We used a machine-learned model to estimate what the named method would give for every value below; these are not calculations or measurements. Some random noise has been added.

Going by surrogate HSE06, the binding energy (energy released when two neutral defects form a neutral pair) for the 1NN complex of Mg occupying one Ga site with an interstitial Cr atom in zinc-blende GaAs should be about 1.9 eV.
For reference, the surrogate r2SCAN relaxed work of separation (cost per unit area of detaching the film, with the impurity on the more favourable face) for the Ag(111)-on-Zr-ended aluminium diboride-type ZrB2(0001) interface carrying 13.2 atoms/nm² of O (remark: not checked against measurements) is 0.5 J/m².
Evaluating the binding energy (neutral pair relative to its separate neutral parts, positive if bound) for Te at a site normally held by Se next to a single Cr atom replacing W in monolayer WSe2 with surrogate HSE06 gives 0.30 eV.
The total neutral-cluster binding energy that surrogate HSE06 assigns to a dopant-vacancy complex of composition GaAs3V in silicon is 6.42 eV.
Going by surrogate HSE06, the binding energy (separated minus paired, all defects neutral) for one W atom in an interstitial position next to S occupying one Si site in silicon should be about 0.7 eV.
This section concerns P substituting for O paired with interstitial Co at nearest-neighbour distance in orthorhombic Si2N2O (remark: all defects neutral), whose binding energy in surrogate HSE06 is 4.48 eV.
Result for Mg substituting for Si placed at the Pt3In-on-Si(001) interface (remark: an idealized interface), surrogate r2SCAN level, segregation energy: -3.27 eV.
The surrogate HSE06 result for the pair dissociation energy (energy needed to split the neutral pair into isolated neutral defects) of an extra Mo atom on the monolayer and a vacant S site in adjacent positions in the monolayer MoS2 lattice is 2.4 eV.
Entry for amorphous Hf0.6Mg0.4O1.6 on Si(001) with Cu at an interstitial site at the interface (remark: an idealized interface; a learned potential made the glass): surrogate r2SCAN bulk-to-interface transfer energy (dopant energy at the best interface site minus that in the semiconductor) = -0.21 eV.
Estimated complex binding energy (sum of the two neutral formation energies minus that of the neutral pair) for the Co_i defect and Li on the Y sublattice on neighbouring sites in bixbyite Y2O3 (surrogate HSE06): 6.02 eV.
Q: What is the surrogate HSE06 trap binding energy (last interstitial only, all species neutral, positive if trapped) for Zn at an interstitial site bound to a monovacancy with three Al substituted in its first shell in Ge? A: 2.9 eV.
Our surrogate HSE06 estimate of the capture energy (drop in energy on adding one neutral interstitial to the neutral cluster) for one Li atom in an interstitial position bound to a vacant site bordered by one In in substitutional positions in Ge (Fd-3m) is 1.33 eV.
